ML estimates for known or invented materials

HgCoP4O12 (space group C2/c) (at 300 K) was studied in ML-r²SCAN+U, where its isotopically pure lattice thermal conductivity equals 1.07 W/(m·K).

Within ML-DFT-r2SCAN, Cd2MoRe2O12 (space group C2/c) (temperature: 300) is found to have a directionally averaged lattice thermal conductivity κl at room temperature for a monoisotopic composition (Peierls–Boltzmann equation, r2SCAN) of 0.97 W/(m·K).

Within ML-DFT-r2SCAN, Co3GaO6 (space group Cmc21) (at T = 300 K) is found to have an isotopically pure lattice thermal conductivity of 9.0 W/(m·K).

MgSnSe2 (space group R-3m) was studied in ML-DFT-r2SCAN, where its directionally averaged lattice thermal conductivity κl at room temperature for a monoisotopic composition (Peierls–Boltzmann equation, r2SCAN) equals 1.31 W/(m·K).

Rb2SrCaTa2S8 (space group P1) was studied in ML-DFT-r2SCAN, where its directionally averaged lattice thermal conductivity κl at room temperature for a monoisotopic composition (Peierls–Boltzmann equation, r2SCAN) equals 0.43 W/(m·K).

Within ML-r²SCAN+U, tribarium tungstate (Ba3WO6) (space group C2/c) (at T = 300 K) is found to have an isotopically pure lattice thermal conductivity of 1.28 W/(m·K).

Within ML-DFT-r2SCAN, erbium stannate (Er2Sn2O7) (space group Fd-3m) (at T = 300 K) is found to have an isotopically pure lattice thermal conductivity of 3.04 W/(m·K).

Within ML-DFT-r2SCAN, K2ZnCr2O8·2H2O (space group P-1) (at T = 300 K) is found to have an isotopically pure lattice thermal conductivity of 1.43 W/(m·K).

Within ML-DFT-r2SCAN, LiGaO2 (space group Pmc21) (at 300 K) is found to have an isotopically pure lattice thermal conductivity of 33 W/(m·K).

SrYAgSe2S (space group Cmcm) was studied in ML-DFT-r2SCAN, where its directionally averaged lattice thermal conductivity κl at room temperature for a monoisotopic composition (Peierls–Boltzmann equation, r2SCAN) equals 1.61 W/(m·K).

KSrBP2O8 (space group Cc) (at T = 300 K) was studied in ML-DFT-r2SCAN, where its isotopically pure lattice thermal conductivity equals 1.35 W/(m·K).

NiAl2S4 (space group R-3m) (at 300 K) was studied in ML-r²SCAN+rVV10, where its isotopically pure lattice thermal conductivity equals 20.8 W/(m·K).

Within ML-DFT-r2SCAN, NaCd2ScTe4 (space group I-42m) is found to have a directionally averaged lattice thermal conductivity κl at room temperature for a monoisotopic composition (Peierls–Boltzmann equation, r2SCAN) of 1.13 W/(m·K).

Ba2PtS (space group R-3m) was studied in ML-r²SCAN+rVV10, where its directionally averaged lattice thermal conductivity κl at room temperature for a monoisotopic composition (Peierls–Boltzmann equation, r2SCAN) equals 2.66 W/(m·K).

Within ML-r²SCAN+rVV10, Ba7In2Sn6Sb3As11 (space group C2) is found to have a directionally averaged lattice thermal conductivity κl at room temperature for a monoisotopic composition (Peierls–Boltzmann equation, r2SCAN) of 0.61 W/(m·K).

Ag3As4Au9S16 (space group P3) (at T = 300 K) was studied in ML-DFT-r2SCAN, where its isotopically pure lattice thermal conductivity equals 0.33 W/(m·K).

Within ML-r²SCAN+rVV10, InAl4Sb5 (space group I-4) (at T = 300 K) is found to have an isotopically pure lattice thermal conductivity of 20.6 W/(m·K).

Sr3TaSb3O (space group P2/m) (at 300 K) was studied in ML-r²SCAN+rVV10, where its isotopically pure lattice thermal conductivity equals 2.44 W/(m·K).

Within ML-r²SCAN+U, Ca2MnB2O6 (space group P4/mmm) (at T = 300 K) is found to have an isotopically pure lattice thermal conductivity of 2.83 W/(m·K).

CaLa2Te4 (space group R-3m) (at T = 300 K) was studied in ML-r²SCAN+rVV10, where its isotopically pure lattice thermal conductivity equals 2.48 W/(m·K).

Li7SbTe2 (space group Imm2) was studied in ML-r²SCAN+rVV10, where its directionally averaged lattice thermal conductivity κl at room temperature for a monoisotopic composition (Peierls–Boltzmann equation, r2SCAN) equals 2.43 W/(m·K).

Y3MnAlS7 (space group P63) (at T = 300 K) was studied in ML-r²SCAN+rVV10, where its isotopically pure lattice thermal conductivity equals 1.95 W/(m·K).

Within ML-DFT-r2SCAN, Ca3Hf3Ta2O11 (space group C2/c) (temperature: 300) is found to have a directionally averaged lattice thermal conductivity κl at room temperature for a monoisotopic composition (Peierls–Boltzmann equation, r2SCAN) of 6.3 W/(m·K).

Within ML-r²SCAN+U, Ni2Mo3O11 (space group P-1) (at T = 300 K) is found to have an isotopically pure lattice thermal conductivity of 3.4 W/(m·K).